Machine-learning estimates, not calculations

| Crystal | System | Method | Remark | Ε(-2/-3) above the valence band maximum [eV] |
|---|---|---|---|---|
| polar orthorhombic HfO2 | Ta on Hf's site next to interstitial Li | ML-predicted HSE06 | shallow levels aren't counted | 5.22 |